{"formula": "Rh2ZnAl", "sg": "P4/mmm, #123", "xc": "ML-r2SCAN", "bulk modulus B_0 [GPa]": 207}